CaY₂Ge₄O₁₂ (Cmme) | ML-DFT (r2SCAN) | electron effective mass m* 0.5 m0